## PbHf0.75Ti0.25O3/BiScO3 on PbSnO3(001)
an ML model of a dielectric-dependent hybrid + SOC results
remark: this method failed a lab check
valence-band edge of the first layer above that of the second layer: 0.14 eV